## W(110) coating on LiF(001)
ML-r2SCAN+rVV10 with HSE06 band edges results
Schottky barrier to the conduction band: 5.97 eV

## Tl(0001) coating on LiCl(001)
ML-r2SCAN+rVV10 with HSE06 band edges results
Schottky barrier to the conduction band: 3.33 eV

## Zn(0001) coating on NaCl(110)
ML-r2SCAN+rVV10 with HSE06 band edges results
Schottky barrier to the conduction band: 2.83 eV

## CuZn(110) coating on Y2Si2O7(111)
ML-r2SCAN+rVV10 with HSE06 band edges results
Schottky barrier to the conduction band: 2.58 eV

## Cu(111) coating on GaPO4(01−12)
ML-r2SCAN+rVV10 with HSE06 band edges results
Schottky barrier to the conduction band: 2.51 eV

## Sb(0001) coating on Hf-terminated SrHfO3(101)
ML-r2SCAN+rVV10 with HSE06 band edges results
Schottky barrier to the conduction band: 3.44 eV

## AgMg(110) coating on MgTiO3(0001)
ML-r2SCAN+rVV10 with HSE06 band edges results
Schottky barrier to the conduction band: 0.76 eV

## Ag(111) coating on LiGaO2(100)
ML-r2SCAN+rVV10 with HSE06 band edges results
Schottky barrier to the conduction band: 2.13 eV

## Rh(111) coating on BeAl2O4(101)
ML-r2SCAN+rVV10 with HSE06 band edges results
Schottky barrier to the conduction band: 5.02 eV

## Cu(001) on TeO2(101) (paratellurite structure)
ML-r2SCAN+rVV10 with HSE06 band edges results
Schottky barrier to the conduction band: 1.52 eV

## CuAu(101) coating on LaAlO3(10−10)
ML-r2SCAN+rVV10 with HSE06 band edges results
Schottky barrier to the conduction band: 2.18 eV

## RuAl(110) coating on BaO-terminated BaTiO3(001)
ML-r2SCAN+rVV10 with HSE06 band edges results
Schottky barrier to the conduction band: 1.07 eV

## Ta(110) on LiTaO3(10−10) (lithium niobate structure)
ML-r2SCAN+rVV10 with HSE06 band edges results
Schottky barrier to the conduction band: 0.84 eV

## K(110) on ZrO2(110) (polar orthorhombic hafnia structure)
ML-r2SCAN+rVV10 with HSE06 band edges results
Schottky barrier to the conduction band: 1.02 eV

## Tl(0001) coating on HfSiO4(100)
ML-r2SCAN+rVV10 with HSE06 band edges results
Schottky barrier to the conduction band: 2.10 eV

## CuPd(110) coating on CaF2(111)
ML-r2SCAN+rVV10 with HSE06 band edges results
Schottky barrier to the conduction band: 4.21 eV